# Approximate values from a learned model for real and hypothetical materials

At the ML-r2SCAN+rVV10 level, amorphous La48Si41Al11 oxide (remark: a learned potential made the glass) shows a mass per unit volume of 4.65 g/cc.
At the ML-r2SCAN+rVV10 level, non-crystalline Zn$_{15}$Te$_{85}$ (remark: a learned potential made the glass) shows a mass per unit volume of 5.64 g/cc.
According to ML-r2SCAN+rVV10, non-crystalline 57.4Ta$_{2}$O$_{5}$·16.5Al$_{2}$O$_{3}$·19.1ZrO$_{2}$·7HfO$_{2}$ (remark: a learned potential made the glass) has a mass per unit volume of 6.87 g/cc.
At the ML-r2SCAN+rVV10 level, amorphous Ti52Si31Sc17 oxide (remark: a learned potential made the glass) shows a mass per unit volume of 3.33 g/cc.
At the ML-r2SCAN+rVV10 level, non-crystalline 78GeO$_{2}$·10HfO$_{2}$·7TiO$_{2}$·5TeO$_{2}$ (remark: a learned potential made the glass) shows a mass per unit volume of 4.28 g/cc.
According to ML-r2SCAN+rVV10, non-crystalline 90.5Al$_{2}$O$_{3}$·9.5CaO (remark: a learned potential made the glass) has a mass per unit volume of 3.14 g/cc.
According to ML-r2SCAN+rVV10, non-crystalline 19.4In$_{2}$O$_{3}$·19.4Ga$_{2}$O$_{3}$·31.9SiO$_{2}$·29.2GeO$_{2}$ (remark: a learned potential made the glass) has a mass per unit volume of 4.74 g/cc.
At the ML-r²SCAN level, a-Fe$_{69}$B$_{18}$P$_{13}$ (remark: a learned potential made the glass) shows a mass per unit volume of 6.97 g/cc.
At the ML-r²SCAN level, a-Fe$_{76}$Zr$_{13}$B$_{11}$ (remark: a learned potential made the glass) shows a mass per unit volume of 7.33 g/cc.
According to ML-r²SCAN, amorphous Mg48Mo24Nb17Si11 (remark: a learned potential made the glass) has a mass per unit volume of 4.69 g/cc.
At the ML-r2SCAN+rVV10 level, non-crystalline Si$_{0.61}$Al$_{0.39}$O$_{0.637}$N$_{0.779}$ (remark: a learned potential made the glass) shows a mass per unit volume of 2.95 g/cc.
According to ML-r2SCAN+rVV10, amorphous Hf64Si36 oxide (remark: a learned potential made the glass) has a mass per unit volume of 6.72 g/cc.
According to ML-r2SCAN+rVV10, amorphous Mo32W27Al25Lu16 oxide (remark: a learned potential made the glass) has a mass per unit volume of 5.33 g/cc.
At the ML-r2SCAN+rVV10 level, non-crystalline Si$_{44}$Te$_{21}$S$_{35}$ (remark: a learned potential made the glass) shows a mass per unit volume of 2.83 g/cc.
At the ML-r²SCAN level, a-Fe$_{67}$Hf$_{23}$Ni$_{10}$ (remark: a learned potential made the glass) shows a mass per unit volume of 10.16 g/cc.
At the ML-r2SCAN+rVV10 level, non-crystalline 65.2Ga$_{2}$O$_{3}$·13.4Al$_{2}$O$_{3}$·21.4SiO$_{2}$ (remark: a learned potential made the glass) shows a mass per unit volume of 4.53 g/cc.
At the ML-r²SCAN level, a-Co$_{55}$Y$_{12}$P$_{33}$ (remark: a learned potential made the glass) shows a mass per unit volume of 6.73 g/cc.
According to ML-r²SCAN, a-Fe$_{54}$Ga$_{26}$W$_{12}$P$_{8}$ (remark: a learned potential made the glass) has a mass per unit volume of 9.23 g/cc.
At the ML-r2SCAN+rVV10 level, non-crystalline 77.9SnO$_{2}$·8.7In$_{2}$O$_{3}$·7.6Ga$_{2}$O$_{3}$·5.8ZnO (remark: a learned potential made the glass) shows a mass per unit volume of 6.48 g/cc.
According to ML-r2SCAN+rVV10, non-crystalline 88.7La$_{2}$O$_{3}$·11.3SrO (remark: a learned potential made the glass) has a mass per unit volume of 6.07 g/cc.
At the ML-r2SCAN+rVV10 level, non-crystalline Hf$_{0.59}$Mg$_{0.22}$Si$_{0.19}$O$_{0.746}$N$_{0.689}$ (remark: a learned potential made the glass) shows a mass per unit volume of 7.58 g/cc.
At the ML-r2SCAN+rVV10 level, non-crystalline Al$_{0.7}$Si$_{0.3}$O$_{0.986}$N$_{0.443}$ (remark: a learned potential made the glass) shows a mass per unit volume of 3.01 g/cc.
At the ML-r2SCAN+rVV10 level, amorphous La50P36Li14 oxide (remark: a learned potential made the glass) shows a mass per unit volume of 4.84 g/cc.
According to ML-r2SCAN+rVV10, non-crystalline 78.2TiO$_{2}$·14.9B$_{2}$O$_{3}$·6.9PbO (remark: a learned potential made the glass) has a mass per unit volume of 3.87 g/cc.